Machine-learning estimates for materials that may not exist (not first-principles results):

Task: estimate the ML-r2SCAN result for tetragonal FeGe<sub>5</sub> (P4/mmm).
Answer: modulus of rigidity 57 GPa